Learned estimates of DFT results for possibly hypothetical materials:

crystal  method  interfacial energy [J/m^2]
Ni3Sn4 contact to GaSb(001)  ML-DFT-r2SCAN  0.74
ScAs on AlN(0001)  ML-DFT-r2SCAN  1.89